Estimates, from a fitted model

# ML-estimated phononic thermal conductivity [W/(m K)]; ML-estimated thermal conductivity [W/(m K)]
Bi2FeV6 is 8.9, 5.9
AlBa3Sb3 is 0.86, 0.8
Cu0.0005Ag0.0095Bi2Te3 is 1.03, 1.5
Hf0.9Ga0.1Cu2Te3 is 1.17, 1.4
monoclinic As7GeO3 (No. 11) is 3.44, 3.3
NaHoGd0.2S1.8 is 2.55, 3.8
BaP7Pt3 is 8.1, 6.6